Machine-learning estimates, not calculations

compound; space group; case; functional; remark; result
α-Al2O3; -; Co in interstitial configuration, q = 0; ML-estimated HSE06; -; energy barrier for diffusion (excluding formation) 1.72 eV
baddeleyite-type HfO2; -; Te in place of one O atom paired with a Li interstitial; ML-predicted HSE06; shallow levels aren't counted; location of ε(+1/-1) above the valence band edge 5.17 eV
C; Fd-3m; Ga_C-Mg_C pair; estimated HSE06; -; stabilization energy of the pair in Ga_C(0) + Mg_C(+1) → Ga_C–Mg_C(+1) 4.49 eV
rutile GeO2; P42/mnm; C replacing an O atom paired with a Sc atom occupying a Ge site; ML-estimated HSE06; -; binding energy when E_F lies at the valence band's top 2.69 eV
zinc-blende InP; -; Sr occupying one In site and the Ti-on-In substitution side by side; estimated HSE06; -; binding energy at E_F = mid-gap 0.48 eV
diamond cubic Si; Fd-3m; interstitial F next to interstitial Ni; ML-estimated HSE06; -; energy gain upon F_i(-1) + Ni_i(0) → F_i–Ni_i(-1) 0.36 eV
InGaZnO4; P2/m; Sc at a Zn site beside Ca at a Ga site, an ordered alloy; ML-estimated HSE06; shallow levels aren't counted; ε(+1/0) above the valence band maximum 0.23 eV
bixbyite In2O3; -; single K interstitial with substitutional N on the O site as its nearest neighbour; ML-HSE06; -; energy gain upon N_O(+1) + K_i(+1) → N_O–K_i(+2) -0.11 eV
tungstenite (WS2); P63/mmc; Ti on the W site beside B substituting for W; ML-HSE06; -; stabilization energy of the pair in B_W(-1) + Ti_W(-1) → B_W–Ti_W(-2) -0.04 eV
wurtzite GaN; -; Na substituting for Ga and In substituting for Ga side by side; ML-HSE06; -; E_B (neutral) 0.04 eV
Hf0.5Zr0.5O2 in hafnia's polar orthorhombic form, with Hf and Zr in alternate (001) planes; -; first-neighbour pair formed by Ta substituting for Hf and Be on the Hf sublattice; ML-predicted HSE06; -; binding energy (positive if they attract) (between neutral defects) 3.92 eV
SiC; -; interstitial Co atom, q = +2, 3C; ML-r2SCAN; -; migration barrier 2.39 eV
diamond-cubic Ge; Fd-3m; substitutional S on the Ge site and an interstitial Li atom side by side; ML-HSE06; shallow levels aren't counted; transition level above valence band (+1/-1) 0.73 eV
α-quartz SiO2; -; nearest-neighbor pair of interstitial oxygen and antimony substituting for silicon; ML-estimated HSE06; -; neutral complex dissociation energy 2.86 eV
LaAlO3; R-3c; +3 state of Mo atom at an interstitial site, rhombohedral; ML-predicted r2SCAN; -; migration barrier 2.11 eV
zinc-blende SiGe; -; As on Si's site next to N on Ge's site, an ordered alloy; ML-predicted HSE06; -; charge-conserving binding energy for As_Si(+1) + N_Ge(-1) → As_Si–N_Ge(0) 1.26 eV